Machine-learning estimates, not calculations

Within ML-estimated HSE06, a C atom occupying a La lattice site adjacent to a F atom occupying an O lattice site (C_La–F_O) in rhombohedral perovskite lanthanum aluminate (remark: shallow levels aren't counted) is found to have a transition level ε(3+/2+) measured from the VBM of 0.26 eV. Within ML-predicted HSE06, Hf on Y's site next to Zn on Y's site in cubic Y2O3 in Ia-3 (remark: shallow levels aren't counted) is found to have a transition level ε(2+/+) measured from the VBM of 0.62 eV. A Zr atom occupying a Si lattice site adjacent to Cr in an interstitial position (Zr_Si–Cr_i) in α-quartz silica in P3_221, No. 154 was studied in estimated HSE06 (remark: shallow levels aren't counted), where its acceptor ionization energy (0/-) equals 6.92 eV. Within surrogate HSE06, a substitutional N impurity adjacent to a substitutional O impurity (N_C–O_C) in diamond (carbon) (remark: shallow levels aren't counted) is found to have an acceptor ionization energy (0/-) of 3.42 eV. Within ML-predicted HSE06, a Ga atom occupying an In lattice site adjacent to a Se atom occupying an O lattice site (Ga_In–Se_O) in bixbyite indium oxide (remark: shallow levels aren't counted) is found to have a transition level ε(2+/0) measured from the VBM of 1.45 eV. Within ML-predicted HSE06, a C atom occupying an O lattice site adjacent to a W atom occupying a Zr lattice site (C_O–W_Zr) in baddeleyite (zirconia) (remark: shallow levels aren't counted) is found to have a transition level ε(-/2-) measured from the VBM of 4.67 eV. A Se atom occupying an O lattice site adjacent to Cu in an interstitial position (Se_O–Cu_i) in monoclinic hafnium oxide in P2_1/c, No. 14 was studied in estimated HSE06 (remark: shallow levels aren't counted), where its transition level ε(8+/6+) measured from the VBM equals 0.37 eV. Mn in an interstitial position adjacent to Na in an interstitial position (Mn_i–Na_i) in ordered Hf0.5Zr0.5O2 in Pc, No. 7 (modeled as an ordered alloy) was studied in ML-HSE06 (remark: shallow levels aren't counted), where its transition level ε(3+/2+) measured from the VBM equals 2.57 eV. An In atom occupying a Mo lattice site adjacent to F in an interstitial position (In_Mo–F_i) in molybdenite (molybdenum disulfide) in P6_3/mmc, No. 194 was studied in ML-HSE06 (remark: shallow levels aren't counted), where its transition level ε(-/2-) measured from the VBM equals 0.33 eV. A Ge atom occupying a C lattice site adjacent to a Si-site vacancy (Ge_C–V_Si) in 4H-silicon carbide was studied in estimated HSE06 (remark: shallow levels aren't counted), where its acceptor ionization energy (0/-) equals 1.51 eV. Within surrogate HSE06, Cd on Ga's site next to Zn on Ga's site in wurtzite GaN in P63mc (remark: shallow levels aren't counted) is found to have an acceptor ionization energy (0/-) of 0.43 eV. Within ML-HSE06, a Zn atom occupying a Ga lattice site adjacent to Mn in an interstitial position (Zn_Ga–Mn_i) in zinc-blende gallium arsenide (remark: shallow levels aren't counted) is found to have an acceptor ionization energy (0/-) of 1.23 eV. A C atom occupying an O lattice site adjacent to Fe in an interstitial position (C_O–Fe_i) in β-gallium oxide was studied in ML-HSE06 (remark: shallow levels aren't counted), where its acceptor ionization energy (0/-) equals 3.97 eV. Within ML-HSE06, a Nb atom occupying a B lattice site adjacent to K in an interstitial position (Nb_B–K_i) in hexagonal boron nitride (remark: shallow levels aren't counted) is found to have an acceptor ionization energy (0/-) of 4.1 eV. Within ML-predicted HSE06, C on O's site next to interstitial Fe in ceria (CeO2) in Fm-3m (remark: shallow levels aren't counted) is found to have a transition level ε(+/0) measured from the VBM of 2.49 eV. A Mg atom occupying a W lattice site adjacent to an O atom occupying a S lattice site (Mg_W–O_S) in 2H-tungsten disulfide in P6_3/mmc, No. 194 was studied in ML-predicted HSE06 (remark: shallow levels aren't counted), where its transition level ε(2-/3-) measured from the VBM equals 1.14 eV.